Values estimated by a neural network for possibly hypothetical materials (not simulated directly).

Calculations on an amorphous SiO$_{2}$–HfO$_{2}$ dielectric stack whose zirconium oxide interlayer contains 3.6×10¹⁴ cations per square centimetre with ML-r2SCAN (remark: a learned potential made the glass; this method failed a lab check; the HfO2 is largely crystalline) yield a threshold shift of -0.09 V.

With ML-r2SCAN, we obtain for an amorphous SiO$_{2}$/HfO$_{2}$ gate stack with 75% Ca–25% La oxide dipole layer (remark: a learned potential made the glass; this method failed a lab check; the HfO2 is largely crystalline) a threshold shift of -0.83 V.

Calculations on an amorphous SiO$_{2}$/HfO$_{2}$ gate stack with 50% Li–50% V oxide dipole layer with ML-r2SCAN (remark: a learned potential made the glass; this method failed a lab check; the HfO2 is largely crystalline) yield a threshold shift of -0.72 V.

With ML-r2SCAN, we obtain for an amorphous SiO$_{2}$/HfO$_{2}$ gate stack with 75% Po–25% V oxide dipole layer (remark: a learned potential made the glass; this method failed a lab check; the HfO2 is largely crystalline) a threshold shift of -0.86 V.

With ML-r2SCAN, we obtain for an amorphous SiO$_{2}$/HfO$_{2}$ gate stack with 75% Lu–25% Ga oxide dipole layer (remark: a learned potential made the glass; this method failed a lab check; the HfO2 is largely crystalline) a threshold shift of -0.17 V.

Calculations on amorphous SiO2/HfO2 with an oxide layer of 50% Ra and 50% Ta with ML-r2SCAN (remark: a learned potential made the glass; this method failed a lab check; the HfO2 is largely crystalline) yield a threshold shift of -0.75 V.

Calculations on an amorphous SiO$_{2}$/HfO$_{2}$ gate stack with 75% B–25% Ge oxide dipole layer with ML-r2SCAN (remark: a learned potential made the glass; this method failed a lab check; the HfO2 is largely crystalline) yield a threshold shift of -0.15 V.

Calculations on an amorphous SiO$_{2}$/HfO$_{2}$ gate stack with 75% U–25% Ti oxide dipole layer with ML-r2SCAN (remark: a learned potential made the glass; this method failed a lab check; the HfO2 is largely crystalline) yield a threshold shift of -0.23 V.